Estimates, from a fitted model

# ML-estimated fundamental gap [electronvolts]; ML-estimated Debye temperature θ_D [kelvin]; ML-estimated highest phonon frequency [cm⁻¹]; ML-estimated formation enthalpy [eV/atom]; ML-estimated point of fusion [K]
HgAs1.99P0.01O6 3.19 356 768 -1.3 1100
YH0.51Cl2.49 5.84 233 813 -2.4 920
La₂TiS₅ 1.34 326 396 -2.1 1800
Cu₀.₈Mn₀.₂O 1.42 342 602 -1.1 1400
SrHgSnSe4 (space group Fdd2) 2.02 171 248 -0.9 1100
Fe₀.₁₇ZrSe₁.₉S₀.₁ 0.40 239 288 -1.4 1600
cubic Rb₂TiF₆ (space group Fm-3m, no. 225) 5.88 242 637 -3.4 850
Ca0.02Cu0.48GePb1.75S4 1.56 205 432 -0.50 1000